Neural-network predictions for known or invented materials (not first-principles results).

Calculations on Ga5Ir2Mg4 in Pmmn, orthorhombic with ML-r2SCAN yield an Im ε_inter at ħω = 1.5 eV of 25.0. With ML-r2SCAN, we obtain for MoO6S in Amm2, orthorhombic an estimated derivative of the band gap with respect to ln V of 0.65 eV. With ML-r2SCAN, we obtain for CaO2Zn in P3121, trigonal a cohesive energy of 4.65 eV atom⁻¹. With ML-r2SCAN+rVV10, we obtain for AgNaS2Sr in P-3m1, trigonal an average phonon wavenumber of 151 cm-1. With ML-r2SCAN+U, we obtain for NdFePoO6 in P-31c (remark: 4f levels left out) an estimated energy gap including spin-orbit interaction of 1.66 eV. With ML-r2SCAN+rVV10, we obtain for the Hf(0001)/TiAl-terminated Ti3AlN(001) (antiperovskite structure) interface an interfacial separation of 2.40 Å. Calculations on Cl8Cu2Sn in C2/m, monoclinic with ML-r2SCAN and HSE06 yield a refractive index anisotropy (Δn) of 0.297. Calculations on F2FeN4 in Ibam with ML-r2SCAN yield a cohesive energy of 4.26 eV atom⁻¹.